Q: What does ML-HSE06 with spin–orbit coupling give for In0.8125Al0.1875P/In0.8125Ga0.1875As0.5P0.5 on InP(001) (remark: this method failed a lab check)?
A: The conduction band offset of the second layer with respect to the first layer is -0.45 eV.

Task: estimate the ML-HSE06 with spin–orbit coupling result for MgSe/In0.1875Al0.8125As on ZnTe(001) (remark: this method failed a lab check).
Answer: conduction band offset of the second layer with respect to the first layer -0.26 eV

Q: What does ML-HSE06 with spin–orbit coupling give for the In0.8125Ga0.1875As0.5625P0.4375/Cd0.375Mg0.625S0.1875Se0.8125 heterojunction, strained to In0.25Al0.75As (001) (remark: this method failed a lab check)?
A: The conduction band offset of the second layer with respect to the first layer is 0.46 eV.

Task: estimate the ML-HSE06 with spin–orbit coupling result for In0.125Al0.875As0.9375Sb0.0625/MgS0.625Se0.375 on GaAs(001) (remark: this method failed a lab check).
Answer: conduction band offset of the second layer with respect to the first layer 0.14 eV

Q: What does ML-HSE06 with spin–orbit coupling give for the GaSb/Ga0.375Al0.625Sb heterojunction, strained to InAs0.875P0.125 (001) (remark: this method failed a lab check)?
A: The conduction band offset of the second layer with respect to the first layer is 0.33 eV.

Task: estimate the ML-HSE06 with spin–orbit coupling result for the Ge0.71875Si0.28125/In0.0625Al0.75Ga0.1875As0.8125P0.1875 heterojunction, strained to Si0.0625Ge0.9375 (001) (remark: this method failed a lab check).
Answer: conduction band offset of the second layer with respect to the first layer 0.10 eV

Task: estimate the ML-HSE06 with spin–orbit coupling result for In0.5Al0.25Ga0.25As/GaAs0.4375Sb0.5625 on InAs(110) (remark: this method failed a lab check).
Answer: conduction band offset of the second layer with respect to the first layer 0.21 eV

Q: What does ML-HSE06 with spin–orbit coupling give for the Al0.75In0.25N/Zn0.625Mg0.375O heterojunction, strained to AlN (0001) (remark: this method failed a lab check)?
A: The conduction band offset of the second layer with respect to the first layer is 0.14 eV.

Task: estimate the ML-HSE06 with spin–orbit coupling result for In0.375Ga0.625As0.8125Sb0.1875/AlAs0.3125Sb0.6875 on Al0.1875Ga0.8125Sb(001) (remark: this method failed a lab check).
Answer: conduction band offset of the second layer with respect to the first layer 1.04 eV

Task: estimate the ML-HSE06 with spin–orbit coupling result for In0.25Ga0.75As0.75Sb0.25/GaAs on GaAs(001) (remark: this method failed a lab check).
Answer: conduction band offset of the second layer with respect to the first layer 0.15 eV

Task: estimate the ML-HSE06 with spin–orbit coupling result for the InSb0.125As0.875/In0.1875Al0.8125As0.5Sb0.5 heterojunction, strained to In0.25Al0.75Sb (001) (remark: this method failed a lab check).
Answer: conduction band offset of the second layer with respect to the first layer 1.14 eV

Task: estimate the ML-HSE06 with spin–orbit coupling result for the GaSb0.875As0.125/In0.25Al0.1875Ga0.5625As0.125Sb0.875 heterojunction, strained to GaSb (001) (remark: this method failed a lab check).
Answer: conduction band offset of the second layer with respect to the first layer 0.14 eV

Task: estimate the ML-HSE06 with spin–orbit coupling result for the Ga0.1875Al0.8125As/Mg0.875Cd0.125S heterojunction, strained to GaAs (001) (remark: this method failed a lab check).
Answer: conduction band offset of the second layer with respect to the first layer -0.06 eV

Task: estimate the ML-HSE06 with spin–orbit coupling result for the Al0.8125In0.1875P/GaSb0.125P0.875 heterojunction, strained to In0.625Al0.375As (001) (remark: this method failed a lab check).
Answer: conduction band offset of the second layer with respect to the first layer -0.03 eV

Q: What does ML-HSE06 with spin–orbit coupling give for the Ga0.75In0.25As/Ga0.75Al0.25As heterojunction, strained to InP (001) (remark: this method failed a lab check)?
A: The conduction band offset of the second layer with respect to the first layer is 0.37 eV.

Q: What does ML-HSE06 with spin–orbit coupling give for Si0.0625Ge0.9375/Al0.375Ga0.625As on Ge(001) (remark: this method failed a lab check)?
A: The conduction band offset of the second layer with respect to the first layer is 0.21 eV.

Task: estimate the ML-HSE06 with spin–orbit coupling result for the Zn0.6875Mg0.3125S0.625Te0.375/GaAs heterojunction, strained to GaAs (001) (remark: this method failed a lab check).
Answer: conduction band offset of the second layer with respect to the first layer -0.31 eV

Task: estimate the ML-HSE06 with spin–orbit coupling result for the AlP0.1875As0.8125/Ge0.5Si0.5 heterojunction, strained to Si0.5Ge0.5 (001) (remark: this method failed a lab check).
Answer: conduction band offset of the second layer with respect to the first layer 0.05 eV

Task: estimate the ML-HSE06 with spin–orbit coupling result for Si0.34375Ge0.65625/Si0.9375Sn0.0625 on Si0.25Ge0.75(001) (remark: this method failed a lab check).
Answer: conduction band offset of the second layer with respect to the first layer -0.47 eV

Q: What does ML-HSE06 with spin–orbit coupling give for GaAs/In0.5Al0.4375Ga0.0625As on InP(110) (remark: this method failed a lab check)?
A: The conduction band offset of the second layer with respect to the first layer is 0.39 eV.

Task: estimate the ML-HSE06 with spin–orbit coupling result for the GaSb0.9375As0.0625/CdSe0.1875S0.8125 heterojunction, strained to GaAs (001) (remark: this method failed a lab check).
Answer: conduction band offset of the second layer with respect to the first layer -0.68 eV

Task: estimate the ML-HSE06 with spin–orbit coupling result for the Ge0.875Si0.125/ZnSe heterojunction, strained to InP (110) (remark: this method failed a lab check).
Answer: conduction band offset of the second layer with respect to the first layer 0.29 eV

Task: estimate the ML-HSE06 with spin–orbit coupling result for the AlN/In0.3125Al0.4375Ga0.25N heterojunction, strained to ZnO (0001) (remark: this method failed a lab check).
Answer: conduction band offset of the second layer with respect to the first layer -1.58 eV

Q: What does ML-HSE06 with spin–orbit coupling give for the Ga0.1875Al0.8125P/GaP0.625As0.375 heterojunction, strained to GaAs (001) (remark: this method failed a lab check)?
A: The conduction band offset of the second layer with respect to the first layer is 0.45 eV.